Values estimated by a neural network for materials that may not exist.

When GdOF in F-43m is calculated with ML-r²SCAN, the ionic permittivity is 10.
When Ba₅Sr₂Sb₅F in Cmcm is calculated with ML-r2SCAN + spin-orbit coupling, the conduction spin splitting coefficient α is 0.000 eV Å.